Surrogate-model predictions

Formula & Method & Interface separation energy [J m-2] \\
\hline
rhombohedral Ag3AsSe3 (11-20) on top of orthorhombic BaZnOS (110) & ML-estimated r²SCAN+rVV10 & 0.87 \\
cubic Nb3Ge (100) on top of δ-Ni2Si (001) & ML-estimated r²SCAN+rVV10 & 4.42 \\